# ML estimates for materials that may not exist

crystal  functional  result
PdSe2 monolayer supported on Ag(111)  ML-r²SCAN+rVV10  unrelaxed work of separation 0.99 J/m²
skutterudite IrAs3(100)/rhombohedral GeSb2Te4(0001)  ML-r²SCAN+rVV10 with HSE06 band edges  valence offset (film less substrate) 0.44 eV